Throughout this document, values are a machine-learned model's estimates of what the named functional would produce, not calculations or measurements. Some random noise has been added.

Result for Pb(111) bonded to NbB(010) (CrB structure) with H at 0.55 monolayer coverage in between (remark: this method has passed no lab check, and failed one on pairs that react), ML-r2SCAN+rVV10 level, relaxed interfacial work of separation: 2.0 J/m².
The short answer is that the ML-r2SCAN interfacial work of separation (both surfaces relaxed, impurity retained by the one that binds it more strongly) for the Cu(001)/W5Si3-type W5Si3(101) stack with 3.9 Mn atoms per square nanometre between the layers (remark: not checked against measurements) is 3.03 J/m2.
Evaluating the relaxed interfacial work of separation for the Ir(111)/B-ended aluminium diboride-type TiB2(0001) boundary decorated with a sheet density of 1.1e15 S atoms per cm² (remark: not checked against measurements) with ML-r2SCAN gives 0.5 J/m².
The table lists the ML-r2SCAN work of separation (relaxed, with the impurity staying on whichever surface gives the lower energy) for Pb(111) on rock salt-type NaCl(110) with O at an areal density of 2.7 nm^-2 between them (remark: not checked against measurements) as 0.3 J/m2.
[ML-r2SCAN] The work of separation for Os(0001) in contact with CrB-type VB(111) across an interface containing Mn impurities at 1.1e15 cm⁻² (remark: not checked against measurements) is about 5.2 J/m2.
The ML-r2SCAN result for the separation energy per unit area (after relaxation, impurity kept on the side that minimizes the energy) of the interface between Fe(110) and ZrO2(001) (baddeleyite structure) containing Cl at a coverage of 1/2 ML (remark: not checked against measurements) is 0.03 J/m².
As for Pb(001) on MnP-type NiSi(111) with 7.9 B atoms per square nanometre trapped beneath the film (remark: not checked against measurements), the relaxed work of separation (cost per unit area of detaching the film, with the impurity on the more favourable face) with ML-r2SCAN comes out at 0.8 J/m².
We consider Ta(110) on anti-rutile-type Ti2N(111) with 9.3 atoms/nm² of O where the two meet (remark: not checked against measurements), for which the ML-r2SCAN work of separation (relaxed, with the impurity staying on whichever surface gives the lower energy) is 2.0 J/m2.
ML-r2SCAN predicts the relaxed work of adhesion for TaSi2(11-21) (C40 structure) covered first with N impurities at 4.3e14 cm⁻² and then with CuZn(110) (remark: not checked against measurements) to be about 1.63 J/m².
If you need the relaxed work of separation for an overlayer of Ce(111) on PtCoO2(11-20) (delafossite structure) with 4.6 atoms of H per square nanometre at the buried interface (remark: this method has passed no lab check, and failed one on pairs that react), ML-r2SCAN+rVV10 gives 4.9 J/m².
With exchange and correlation described by ML-r2SCAN, the work of separation after relaxation for the Ir(111)/ZrO2(-111) (baddeleyite structure) interface with 9.0 atoms of S per square nanometre (remark: not checked against measurements) is 0.2 J/m2.
Result for In(101)/Si2N2O(010) (sinoite structure) with a sheet density of 1.3e15 H atoms per cm² between film and substrate (remark: not checked against measurements), ML-r2SCAN level, relaxed work of separation (impurity left on the energetically preferred surface): about 0.2 J/m².
